Predictions of a model fitted to DFT for known or invented materials (not calculations)

[ML-r²SCAN] ScIn3 on InGaAs2(110): interface energy = 0.32 J/m²
[ML-r²SCAN] ZnS(001)–ScAs interface: interface energy = -0.16 J/m²
[ML-r²SCAN] 6H-SiC(0001)–ZrGa2 interface: interface energy = 1.91 J/m²
[ML-r²SCAN] AlGaN2(0001)–Ti3Pd5 interface: interface energy = 0.80 J/m²
[ML-r²SCAN] GaP(100)–EuSi2 interface: interface energy = -0.09 J/m²
[ML-r²SCAN] Si(111)–Y5Ge3 interface: interface energy = 0.24 J/m²
[ML-r²SCAN] HfH2 on Si(001): interface energy = 1.05 J/m²
[ML-r²SCAN] Si(111)–LaH2 interface, with Al segregation: interface energy = 0.00 J/m²
[ML-r²SCAN] diamond(100)–TiC interface: interface energy = 3.82 J/m²
[ML-r²SCAN] In2AsP(110)–Ti2Pd3 interface: interface energy = 0.20 J/m²
[ML-r²SCAN] 4H-SiC(0001)–TaIr3 interface: interface energy = 1.45 J/m²
[ML-r²SCAN] diamond(110)–Ni2B interface: interface energy = 4.10 J/m²